ML estimates for materials that may not exist (not first-principles results):

Within ML-r2SCAN with HSE06 band edges, C on O's site in Ag4SiO4 in P42/n (remark: further charges may be stable) is found to have an ε(−1/0) − E_v of 1.4 eV.

Within ML-HSE06, a N interstitial (Nᵢ) in rhombohedral HfGe₂N₄ in R3̄m (remark: further charges may be stable) is found to have an ε(−1/0) − E_v of 1.7 eV.

Within ML-DD-RSH-CAM, a Pt dopant on a Ca site (Pt_Ca) in monoclinic Bi₂Ca₆AsP in P2₁/c (remark: further charges may be stable) is found to have an ε(−1/0) − E_v of 0.9 eV.

N on Mo's site in ScMoN3 in P21/m was studied in ML-r2SCAN with HSE06 band edges (remark: further charges may be stable), where its ε(−1/0) − E_v equals 1.4 eV.

Within ML-DD-RSH-CAM, the N vacancy (V_N) in cubic GaN (gallium mononitride) in Fm3̄m (remark: further charges may be stable) is found to have an ε(−1/0) − E_v of 2.4 eV.

Within ML-r2SCAN+rVV10 with HSE06 band edges, O on Te's site in InSiTe in R-3m (remark: further charges may be stable) is found to have an ε(−1/0) − E_v of 0.9 eV.

Within ML-DD-RSH-CAM, a Fe dopant on a Te site (Fe_Te) in tetragonal AlInAg₂Te₄ in I4̄ (remark: further charges may be stable) is found to have an ε(−1/0) − E_v of 0.8 eV.

Within ML-r2SCAN+rVV10 with HSE06 band edges, a Rb interstitial (Rbᵢ) in rhombohedral TaLi₆RbO₆ in R3̄m (remark: further charges may be stable) is found to have an ε(−1/0) − E_v of 5.4 eV.

Within ML-r2SCAN+rVV10 with HSE06 band edges, B on Si's site in Cu2HgSiTe3Se in Cm (remark: further charges may be stable) is found to have an ε(−1/0) − E_v of 0.0 eV.

Within ML-HSE06, a N interstitial (Nᵢ) in triclinic SnSc₃NO₅ in P1 (remark: further charges may be stable) is found to have an ε(−1/0) − E_v of 2.4 eV.

Within ML-HSE06, a Pb dopant on a Bi site (Pb_Bi) in trigonal Bi₂BaO₆ in P3̄1m (remark: further charges may be stable) is found to have an ε(−1/0) − E_v of 1.3 eV.

A Ni dopant on a Ga site (Ni_Ga) in triclinic Ga₂NaK₂As₃ in P1̄ was studied in ML-DD-RSH-CAM (remark: further charges may be stable), where its ε(−1/0) − E_v equals 0.4 eV.

Zn on In's site in Mg2InSbN4 in Pmn21 was studied in ML-r2SCAN with HSE06 band edges (remark: further charges may be stable), where its ε(−1/0) − E_v equals 0.8 eV.

Cu on Mg's site in Hf3Mg8ZrSe12S4 in Pnma was studied in ML-HSE06 (remark: further charges may be stable), where its ε(−1/0) − E_v equals 0.6 eV.

Cl on O's site in LiGaO2 in R-3m was studied in ML-r2SCAN with HSE06 band edges (remark: further charges may be stable), where its ε(−1/0) − E_v equals 5.4 eV.

A Si dopant on a N site (Si_N) in trigonal Ba₃P₆O₆N₈ in P3̄ was studied in ML-HSE06 (remark: further charges may be stable), where its ε(−1/0) − E_v equals 3.1 eV.